Estimates, from a fitted model

ZnGeO$_3$ has a room-temperature ML-estimated rigidity modulus of 73 gigapascals.